Estimates, from a fitted model

For each compound: ML-estimated static dielectric constant; ML-estimated melting temperature T_m [kelvin]; ML-estimated Debye characteristic temperature [K]
CuNiO2: 10.6 1690 439
FePO₃: 7.8 1253 490
Cd2CoGe2O7: 10.4 1520 365
TbMn₂S₅: 17.6 1381 316
AgBiMoS₈W: 22.7 1053 208
monoclinic zinc chromate(VI) (P2₁/c, No. 14): 8.7 1060 429
Ba₂Lu₀.₉₄Y₀.₀₆SbO₆: 19.3 2487 452
Ca4ScB2.85N0.15O10: 10.8 1713 557
Sr₂CoAsO₆: 15.2 1682 445
Cd₃LaNb₃O₁₂: 33.8 1625 399
Ga₁₅Co₂S₁₅: 11.5 1276 320
Ba2InNbLa0.0144B0.0216O6.054: 29.4 2230 452
K₂Sm₄BeSnO₁₀: 16.9 1902 404
Gd₀.₀₈Ce₀.₉₂Br₃: 9.3 1015 168
Ba₂La₀.₀₀₅₉YbCe₀.₀₁₂₁NbO₆.₀₄: 34.6 2535 400
Cr₀.₉₆PbMo₀.₀₄O₄: 24.5 1084 244
selenium monoxide: 8.1 496 189
YbTiNbO₆: 27.2 2164 487
Hf₀.₉₂Fe₀.₀₈O₁.₉₅₂₄: 19.3 2389 453
tetragonal MgTi₂BaO₆ (P4mm, No. 99): 295 1786 482
Co0.57Rh2.43O4: 11.5 1733 402
Li2Ge3I2O12: 8.4 939 331
tetragonal Sr₂MgTi₂O₇ (P4̄2₁m, No. 113): 43.6 1869 536
K₄CdS₃O₁₂: 7.7 1068 341
K₃YMnF₈: 7.7 1148 354
Na₁₀Fe₄PtS₂O₁₈: 9.4 1108 406
triclinic Na₃LiMoO₅ (P1̄, No. 2): 9.9 1078 414
ordered Ca₀.₇₅Ba₀.₂₅O: 17.1 2534 482
GdNiB₅S₁₀: 10.3 1155 353
CaTi0.63Hf0.37O3: 99 2319 576
La₂Hf₂O₅S₂: 21.7 2354 365
SrTi₀.₉₉₈Cr₀.₀₀₂O₃: 304 2331 516